compound & symmetry & functional & visible light transmission (VLT) through a 10 nm film [%] \\
\hline
LaYbSb$_2$ & P4/nmm & ML-r²SCAN+rVV10 & 42.6 \\
Hf$_4$Mg$_5$Rh & C2/m & ML-r2SCAN & 22.6 \\
ZrNbAsC & P63mc & ML-r2SCAN & 26.6 \\
CaY$_2$La$_2$ & P4/mbm & ML-r2SCAN & 28.0 \\
Sr3Au2Sn4 & C2/m & ML-r2SCAN & 27.1 \\
Bi2ZrTe4 & C2/m & ML-r²SCAN+rVV10 & 25.5 \\
Sc$_2$NbSi$_2$ & P4/mbm & ML-r2SCAN & 26.3 \\
BaSc$_2$Mo & P4/mmm & ML-r2SCAN & 26.7 \\
LaGe$_2$Ga & P6$_3$/mmc & ML-r2SCAN & 21.9 \\
MgSc$_{13}$Ni$_6$Ru$_2$Rh$_4$ & Pmm2 & ML-r2SCAN & 35.9 \\
Y$_2$Al & Pnma & ML-r2SCAN & 28.4 \\
Bi$_{17}$Se$_4$ & R$\bar{3}$m & ML-r2SCAN & 9.2 \\
Y$_2$InSi$_{10}$Ge$_5$Rh$_3$ & I$\bar{4}$m2 & ML-r2SCAN & 18.3 \\
InAs$_5$ & Cmmm & ML-r²SCAN+rVV10 & 13.0 \\
Ta3AlB2 & P63/mmc & ML-r2SCAN & 24.2 \\
Ba$_3$Cu$_4$Al$_4$ & I$\bar{4}$3m & ML-r2SCAN & 27.8 \\